# Estimates from a network trained on simulations

Compound	Space group	System	Theory	Result
SrNdGa3O7	Cmm2, no. 35	at T = 300 K	ML-DFT-r2SCAN	c-axis lattice thermal conductivity 1.5 W/(m·K)
CuGaAl4S8	P-42m, no. 111	-	ML-DFT-r2SCAN	optical birefringence 0.03